Estimated by a model fitted to DFT

We ran surrogate HSE06 hybrid DFT on I on O's site next to Ti on Hf's site in monoclinic HfO2 (P21/c) (remark: shallow levels aren't counted) and found that its (7+/5+) thermodynamic transition level above the valence band edge is 0.18 eV.